# A fitted model's guesses for real and hypothetical materials (not simulated directly)

[ML-r2SCAN with HSE06's shift] amorphous germanium-tellurium-selenium (57 at.% Ge, 19 at.% Te and 24 at.% Se) (remark: a learned potential made the glass; this method failed a lab check): estimated Tauc band gap = 0.45 eV